Estimates, from a fitted model

Table. ML-estimated band gap [electron volts].
Fe$_{2}$Mg$_{3}$Se$_{6}$O$_{18}$, 2.80
In$_{3}$Rb$_{3}$AsP$_{3}$O$_{16}$, 4.39
EuEr2OSe3, 1.65
BaZnGeSe$_{3.94}$O$_{0.06}$, 2.52
K$_{6}$SrTe$_{2}$O$_{10}$, 3.58
KGdZnTe3, 1.98
SnCu$_{8}$O$_{6}$, 1.79
SmAs0.99P0.01O4 (I-4), 5.43
Ba(HSe)2 (P-3m1), 3.22
Nb$_{2}$BaK$_{4}$S$_{8}$, 2.84
Cs3Cr0.4I0.6F7, 3.53
AgCdAsS$_{4}$, 2.16
Tm$_{2}$Te$_{3}$, 1.09
In$_{4}$GeSe$_{7}$, 1.70
Fe3As2Cs16O16, 2.10
AlLi$_{5}$Te$_{4}$, 2.90
CdH$_{2}$S$_{2}$, 3.64
P$_{2}$Cu$_{3}$CS$_{10}$, 2.59
Sr4ZnSi2N6, 2.96
EuAl2Te4, 1.87
YI$_{3}$O$_{9}$ (P6$_{3}$), 4.27
In$_{2}$Si$_{2}$S$_{7}$, 3.05
Na$_{3}$C$_{7}$BrCl$_{2}$N$_{3}$F$_{2}$, 3.88
Al0.98In0.02N, 5.78
BiSI0.02Cl0.98, 1.88
KY0.94Pr0.06Se2, 3.18
Rb$_{0.04}$Cs$_{0.96}$SiBiS$_{4}$, 2.17
K3V3La2O12, 3.51
Pb0.8Ba0.2Se (Fm-3m), 0.65
V$_{2}$Hf$_{3}$CsO$_{14}$, 2.68
Cs$_{0.3}$K$_{0.7}$As$_{5}$S$_{8}$, 2.15
In0.94Ga0.06N, 1.04